| Crystal | Symmetry | System | Theory | Remark | Result |
|---|---|---|---|---|---|
| junction between PbTiO3 and K0.5Ag0.5Ta0.5Nb0.5O3, coherently strained to (001)-oriented NdScO3 | - | - | an ML model of a dielectric-dependent hybrid + spin-orbit coupling | this method failed a lab check | valence band offset of PbTiO3 with respect to K0.5Ag0.5Ta0.5Nb0.5O3 0.8 eV |
| fcc gold | - | aluminum dissolved at low concentration | ML-r2SCAN | - | E_sol relative to the pure solute element -0.8 eV |
| GaMn3Fe3P4 | P-6m2 | - | ML-r2SCAN | - | predicted band gap 0.0 eV |
| rhombohedral CuRhO2 (10-14)/orthorhombic Cu2GeTe3 (010) junction | - | - | ML-r²SCAN+rVV10 | this method failed a lab check | ideal work of separation (W_sep) 1.2 J/m2 |
| GeSn3Sb4 | Pm-3m | tin vacancy hopping, ion charge: 2, path: the easiest | ML-HSE06 on a learned potential's paths | - | migration energy ΔE_m 1.0 eV |
| solid solution of sodium in tantalum at a temperature of 850 K | - | - | ML-r2SCAN | - | GB segregation free energy -1.0 eV |
| a-Y0.7Ga0.3O1.5 on GaN | - | - | ML-r²SCAN with hybrid band edges | a learned potential made the glass; this method failed a lab check | conduction band offset of Y0.7Ga0.3O1.5 with respect to GaN 1.2 eV |
| Cd5In6Te20Pd9 | P4/nmm | - | ML-r²SCAN+rVV10 | - | incompressibility 54 GPa |
| amorphous Ga60N10F30 (at.%, density 2.243 g/cm³) | - | - | ML-r²SCAN+rVV10 | a learned potential made the glass | elastic modulus (E) 93 GPa |
| AlN (000-1) covered by Ti2AlN | - | - | ML-r2SCAN | - | interface energy -0.3 J/m2 |
| CuZn (110)–Li2CO3 (001) interface | - | - | ML-r²SCAN+rVV10 | this method failed a lab check | separation work 0.3 J/m2 |
| hexagonal MoSe2 (0001)/rhombohedral RbPrSe2 (10-14) junction | - | - | ML-r²SCAN+rVV10 | this method failed a lab check | ideal work of separation (W_sep) 0.3 J/m2 |